Task: estimate the ML-r2SCAN+rVV10 result for the Bi(0001)/Cu2O(111) interface (remark: this method failed a lab check).
Answer: work of separation 0.8 J/m²

Task: estimate the ML model of a learned potential result for silicon-antimony-tellurium-selenium glass (24 at.% Si, 7 at.% Sb, 56 at.% Te and 13 at.% Se).
Answer: density 4.4 g/cm³

Task: estimate the ML-r2SCAN+U result for C10H10ClNO4 (P21/m).
Answer: predicted band gap 2.7 eV

Q: What does ML-r2SCAN give for the a-SiO2/a-HfO2 interface with Sc–Sm oxide interlayer (cation ratio 75:25) (remark: a learned potential made the glass; this method failed a lab check; the HfO2 is largely crystalline)?
A: The threshold shift is -0.22 V.

Task: estimate the ML-r2SCAN result for La solute in W at 550 K.
Answer: free energy of segregation to grain boundaries -2.7 eV

Task: estimate the ML-r2SCAN result for the Co1 F7 Pd1(100) surface (P21) (from the bulk band edges).
Answer: ionization potential 9.9 eV

Q: What does ML-HSE06 give for the (100) surface of VGa2Ir3S3 (P2/m) (from the bulk band edges)?
A: The ionization potential is 5.4 eV.

Task: estimate the ML-r2SCAN result for the Ba3 Pd1 Zn3(401) surface (C2/m).
Answer: surface energy 0.5 J/m²